# Learned estimates of DFT results for possibly hypothetical materials (not first-principles results)

CuRh3Sb2 (P-3m1, #164)
functional: ML-r²SCAN
width of hyperbolic range: 0.000 eV

In5Y3Te6Se6 (P2, #3)
functional: ML-r²SCAN
distance to the next valence band: 0.021 eV

Zn2Cu3Ni4 (P-3m1, #164)
functional: ML-r²SCAN
states at the Fermi level: 0.527 per eV per atom

Ni2LaO4 (Pbcm, #57)
functional: ML-r²SCAN
lead of parallel spins over the best other order: -7 meV per magnetic atom

SnK2Te2 (Ibam, #72)
functional: ML-r²SCAN+rVV10
elastic constant (C11): 27 GPa

Mn3Ge3Te2O16 (Cm)
functional: ML-r²SCAN+U
distance to the next conduction band of its spin: 0.43 eV

P21/m HfS3(001) on F-43m TiCoSb(110)
functional: ML-r²SCAN+rVV10 with HSE06 band edges
conduction offset (film less substrate): -0.36 eV

Pd2Pt4C3 (P-3m1)
functional: ML-vdW-DF-cx
states at Fermi level: 0.490 per eV per atom

TiAgYS4 (Imma, #74)
functional: ML-r²SCAN
vibrational free energy (600 K): -143 meV/atom

ZrCo2O5 (Pnnm, #58), 300 K
functional: ML-r²SCAN
median lifetime (heat carriers): 11.1 ps

Y2Se (I4/mmm, #139)
functional: ML-GGA-PBEsol
states at Fermi level: 0.84 per eV per atom

Al(110) [Fm-3m]/Ni2Ge(001) [Pnma] interface
functional: ML-r²SCAN+rVV10
contact potential: -0.54 eV

Sc2TeO6 (P4_2/mnm, #136)
functional: ML-r²SCAN
strongest infrared line's intensity: 2680 km/mol

W3BaSe3 (P6_3/m, #176)
functional: ML-r²SCAN
longitudinal sound speed: 3.53 km/s

Ti2ON2 (C2/m, #12)
functional: ML-r²SCAN shifted to the HSE06 gap
efficiency of an ideal solar cell 0.5 μm thick by direct absorption: 12.2 %

Cu4CoGaO3 (Pmm2, #25)
functional: ML-r²SCAN+U
elastic constant (C11): 155 GPa

In0.0625Al0.9375As–AlAs heterointerface, strained to GaAs0.875Sb0.125 (001)
functional: ML-HSE06 + spin-orbit coupling
estimated first layer's gap: 1.96 eV

PaSr2Na3Te6 (C2/m, #12)
functional: ML-r²SCAN+rVV10 shifted to the HSE06 gap
onset of direct absorption at 1 per μm: 2.37 eV

Mo2LiFr3O8 (P-3m1, #164)
functional: ML-r²SCAN shifted to the HSE06 gap
birefringence at 589 nm: 0.029

Y4V3Si7Sb6Mo6 (P4/mbm, #127)
functional: ML-r²SCAN
interband ε2 (3 eV): 18.3

TlSbSe4 (P2/m, #10)
functional: ML-optB86b-vdW
states at Fermi level: 0.185 per eV per atom

C7H6SN4 (Cmcm)
functional: ML-r²SCAN+rVV10
widest phonon gap: 1310 cm-1

Ti5P2 (C2/c, #15)
functional: ML-r²SCAN
cohesive energy with spin-orbit coupling: 5.24 eV/atom

Sc5Sb4Te (I4/m, #87)
functional: ML-r²SCAN+rVV10
reflectance (550 nm): 42.2 %